Q: What does ML-r2SCAN+rVV10 give for Te-Se-Nb-Ag glass (30 at.% Se, 29 at.% Nb and 11 at.% Ag, balance Te) (remark: a learned potential made the glass)?
A: The mass density (ρ) is 6.03 g cm⁻³.

Q: What does ML-r2SCAN+rVV10 with HSE06 band edges give for Sn(100) on KCl(110) (rock salt structure)?
A: The Schottky barrier Φn is 2.94 eV.

Task: estimate the ML-r²SCAN result for Sc3TlB7Mo9C3 (space group P-1).
Answer: intrinsic resistivity at 300 K 78 uOhm cm

Q: What does ML-r²SCAN give for AlSiSrON glass (16.1 at.% Al, 15.7 at.% Si, 7.5 at.% Sr, 55.8 at.% O and 4.9 at.% N) (remark: a learned potential made the glass)?
A: The per-atom formation energy is -2.94 eV per atom.

Q: What does ML-HSE06 give for Ba2GeO5(101) surface (space group Pnma) (from the bulk band edges)?
A: The ionization potential is 5.38 eV.

Q: What does ML-HSE06 give for a substitutional lithium impurity at the beryllium site in BeZnSe2 (space group Pm) (remark: further charges may be stable)?
A: The (0/1−) charge transition level above the VBM is 0.10 eV.

Task: estimate the ML-r2SCAN+rVV10 result for amorphous Zn54Zr26Cu20 oxide (remark: a learned potential made the glass).
Answer: energy of formation ΔEf -2.22 eV per atom

Task: estimate the ML-r²SCAN result for the HfO2/crystalline W3ZrN4 interface, with 7 O/nm² at the interface (remark: a learned potential made the glass; this method failed a lab check).
Answer: effective work function of the metal on the dielectric 4.81 eV

Task: estimate the ML model of the study of a defect (r2SCAN+rVV10, against HSE06's band edges) result for copper in an interstitial position in Sn2O3 (tin sesquioxide) (space group R-3) (remark: further charges may be stable).
Answer: defect formation energy for a midgap Fermi level, minimized over the allowed atomic chemical potentials 1.62 eV

Q: What does ML-r²SCAN give for a film of PdSn3 on 6H-SiC(000-1)?
A: The interfacial energy per unit area (γ_int) is 1.55 J m-2.

Q: What does ML-r²SCAN give for Ga2Rh2La (space group I4/mmm)?
A: The plasma frequency ωp is 4.41 eV.

Task: estimate the ML-r²SCAN result for V5Pt2Hf(114) surface (space group I4/mmm).
Answer: Cl adsorption energy (r2SCAN) -2.72 eV